# A fitted model's guesses for possibly hypothetical materials (not first-principles results)

ML-r²SCAN on a learned potential's paths predicts that Ni interstitial migration in Co2Ni2Ga in No. 166 (path: the easiest) has a migration barrier E_m of 0.35 eV.